ML-r2SCAN+rVV10 predicts that CdHoCsTe3 (Cmcm) (T = 300 K) has an isotopically pure lattice thermal conductivity of 1.04 W/(m K).

ML-r2SCAN+rVV10 gives Pd(111) on TiO2(101) (anatase structure) (remark: this method failed a lab check) a work of separation of 0.95 J/m².

ML-r2SCAN+rVV10 predicts that amorphous Zr60Co40 oxide (remark: a learned potential made the glass) has a density of 5.55 g/cm³.

ML-r2SCAN gives Tl3Rb2FrF7 (C2/c) (remark: without LO-TO splitting) a highest zone-center phonon frequency of 337 cm⁻¹.

ML-r2SCAN with HSE06 band edges gives a film of CoIn3 on Si(110) (remark: this method failed a lab check) an electron barrier of 0.59 eV.

ML-r2SCAN predicts that a film of NbGe2 on O-terminated diamond(111) has an interface energy of -2.57 J/m².

ML-r2SCAN+U predicts that Nb2CeCsO7 (P4/mmm) has a mean electron effective mass of 0.58 electron masses.

ML-r2SCAN+rVV10 gives amorphous S82Sb18 oxide (remark: a learned potential made the glass) a density of 3.40 g/cm³.

ML-r2SCAN gives a (110) slab of MgP2O6 (magnesium metaphosphate) (P4_2/mnm) (from the bulk band edges) an ionization potential of 8.40 eV.

ML-r2SCAN+rVV10 with HSE06 band edges gives a film of YPt2(110) [Fd-3m] on MgSe2(100) [Pa-3] (remark: this method failed a lab check) an electron barrier of 1.35 eV.

ML-r2SCAN predicts that Rh7Ba8SbF40 (P-1) (T = 300 K) has an isotopically pure lattice thermal conductivity of 1.04 W/(m K).

ML-r2SCAN predicts that CaPdRhLa2 (P2_1/m) has a plasma frequency of 2.58 eV.